Throughout this document, values are a machine-learned model's estimates of what the named functional would produce, not calculations or measurements. Some random noise has been added.

The ML-estimated r2SCAN meta-GGA prediction for the impurity-modified work of separation of the In(101)-on-B-terminated aluminium diboride-structured MgB<sub>2</sub>(0001) interface carrying 6.8e14 zirconium atoms per square centimetre (remark: not checked against measurements) is 2.4 J/m^2.
The ML-estimated r2SCAN+rVV10 result for the relaxed work of separation (impurity left on the energetically preferred surface) of the TiN(001)/Zr-terminated aluminium diboride-structured ZrB<sub>2</sub>(0001) boundary decorated with 8.7 nitrogen atoms per square nanometre (remark: this method has passed no lab check, and failed one on pairs that react) is 1.4 J/m^2.
Based on ML-estimated r2SCAN+rVV10, the relaxed interfacial work of separation for Cu(111) on Fe2P-structured Pd<sub>2</sub>Si(10-11) with carbon at 11.7 atoms per nm² trapped beneath the film (remark: this method has passed no lab check, and failed one on pairs that react) is estimated at 1.3 J/m^2.
The ML-estimated HSE06 hybrid DFT value of the binding energy of the complex for neutral pair from neutral constituents (isolated defects minus complex) for a cadmium substitutional on gallium adjacent to interstitial manganese in gallium monophosphide (GaP) is 2.42 eV.
Here the pairing energy (positive = bound) for neutral defects for the Co-Cr pair (CoB–CrB) in h-boron nitride (P63/mmc, #194) is given by ML-estimated HSE06 hybrid DFT as 1.2 eV.
Entry for an interstitial oxygen atom at the interface between Pd and Si(110) (remark: an idealized interface): ML-estimated r2SCAN meta-GGA interfacial segregation energy (energy at the preferred interface site, taking the semiconductor interior as zero) = -0.3 eV.
Result for gold replacing silicon paired with vanadium in an interstitial position in zincblende Si₀.₅Ge₀.₅ (an ordered alloy), ML-estimated HSE06 hybrid DFT level, binding energy (positive if they attract) (between neutral defects): about 2.0 eV.
In ML-estimated HSE06 hybrid DFT, the binding energy Eb (neutral pair from neutral constituents, energy released on pairing) associated with the Na_{i}–P_{As} center in cubic boron arsenide (F-43m, No. 216) is 1.00 eV.
The ML-estimated HSE06 hybrid DFT result for the complex binding energy (energy cost of separating the pair) for neutral defects of a complex of interstitial Ta and Sr incorporated on the Ca sublattice (Ta<sub>i</sub>–Sr<sub>Ca</sub>) in cubic CaF<sub>2</sub> (Fm-3m) is 0.45 eV.
